Machine-learning estimates, not calculations

Pbam Ca2SnO4(010) on P-3m1 MgBr2(0001)
functional: ML-r2SCAN+rVV10
ideal work of separation (W_sep): 0.32 J m⁻²

Fm-3m LaN(100) on P212121 As2O5(100)
functional: ML-r2SCAN+rVV10
ideal work of separation (W_sep): 2.63 J m⁻²

Mg3NF3(100) covered by SrNbO3(010)
functional: ML-r2SCAN+rVV10
remark: this method failed a lab check: work of separation
ideal work of separation (W_sep): 2.91 J m⁻²

TiPtGe(110) covered by Cu6Sn5(100)
functional: ML-r2SCAN+rVV10
remark: this method failed a lab check: work of separation
ideal work of separation (W_sep): 2.53 J m⁻²

Fm-3m Ir(111) on Cmcm TiSi2(010)
functional: ML-r2SCAN+rVV10
ideal work of separation (W_sep): 5.1 J m⁻²

RbCaF3(110) covered by CsN3(112)
functional: ML-r2SCAN+rVV10
ideal work of separation (W_sep): 0.69 J m⁻²

Ti2GaN(10-10) covered by ScB12(110)
functional: ML-r2SCAN+rVV10
ideal work of separation (W_sep): 2.63 J m⁻²

Cmcm Pd3Te2(010) on Pm-3m MgAu(110)
functional: ML-r2SCAN+rVV10
ideal work of separation (W_sep): 1.87 J m⁻²